Machine-learning estimates, not calculations

Calculations on the Cr-Ga pair (Cr(i)–Ga(Si)) in 4H-carborundum (space group P6_3mc) with ML-DFT-HSE06 yield an association energy for neutral pair from neutral constituents (positive means attraction) of 3.04 eV. With surrogate DFT-HSE06, we obtain for the Si-Mo pair (SiO–MoHf) in monoclinic hafnium dioxide (remark: shallow levels aren't counted) a (+8/+6) charge transition level above the VBM of 1.4 eV.